Properties predicted by machine learning for real and hypothetical materials

Calculations on the (001) surface plane of WNiCeNaO6 (P2_1, no. 4) (from the bulk band edges) with ML-r²SCAN+U yield an E_vac − E_VBM of 3.47 eV.
Calculations on the (100) surface plane of Ga2NiSe4 (I-4, no. 82) (from the bulk band edges) with ML-r²SCAN+rVV10 yield an E_vac − E_VBM of 5.93 eV.
Calculations on the (100) surface plane of RuP2 (ruthenium diphosphide) (Cmce, no. 64) (from the bulk band edges) with ML-HSE06 hybrid DFT yield an E_vac − E_VBM of 5.43 eV.
Calculations on the (001) surface plane of La2Si2Ag5Sn2SbS13 (Ibca, no. 73) (from the bulk band edges) with ML-HSE06 hybrid DFT yield an E_vac − E_VBM of 5.46 eV.
With ML-HSE06 hybrid DFT, we obtain for the (111) surface plane of SnO (tin monoxide) (Cmcm, no. 63) (from the bulk band edges) an E_vac − E_VBM of 5.06 eV.
Calculations on the (110) surface plane of ZrLa2S5 (Pnma, no. 62) (from the bulk band edges) with ML-r2SCAN meta-GGA yield an E_vac − E_VBM of 5.33 eV.
Calculations on the (110) surface of Mg15V2O18 (C2/m) (from the bulk band edges) with ML-r²SCAN+U yield an E_vac − E_VBM of 3.50 eV.
Calculations on the (001) surface plane of SnCaS3 (Pnma, no. 62) (from the bulk band edges) with ML-r²SCAN+rVV10 yield an E_vac − E_VBM of 6.80 eV.